# Values estimated by a neural network (not first-principles results)

Within ML-DFT-r2SCAN, monoclinic AlHf11Y in C2/m, #12 is found to have a largest principal value of ω_p of 2.50 eV.